ML-DFT (r2SCAN) gives Mg3 O8 P2 (P2$_1$/c, No. 14) an electronic permittivity by r2SCAN of 2.45.
ML-DFT (r2SCAN) predicts that Ba3 Cu6 F27 Sm1 (C2/m, No. 12) (remark: without LO-TO splitting) has a highest zone-center phonon of 613 cm-1.
ML-r²SCAN with HSE06's shift predicts that lithium lanthanum oxide glass (La/(Li+La) = 0.28) (remark: a learned potential made the glass; this method failed a lab check) has an estimated Tauc gap of 4.80 eV.
ML-r²SCAN+rVV10 predicts that the (211) surface of Co2NbAl (P4/mmm) has a work function of 4.18 eV.
ML-HSE06 + spin-orbit coupling predicts that the SiGe (Ge fraction 0.65625)/silicon heterojunction, (001) orientation, at the in-plane lattice constant of Si$_{0.75}$Ge$_{0.25}$ (remark: this method failed a lab check) has an electron barrier from the first layer into the second of -0.40 eV.
ML-DFT (r2SCAN) gives a (010)-oriented Co1 Si2 Ta1 surface (Pnnm, No. 58) a surface energy of 2.28 J/m2.
ML-r²SCAN+rVV10 predicts that PON glass (29.3 at.% P, 65.8 at.% O and 5 at.% N) (remark: a learned potential made the glass) has a Young's modulus of 59 GPa.
ML-DFT (r2SCAN) gives Sr2Ga3Sn (P6/mmm) a plasma frequency of 3.19 eV.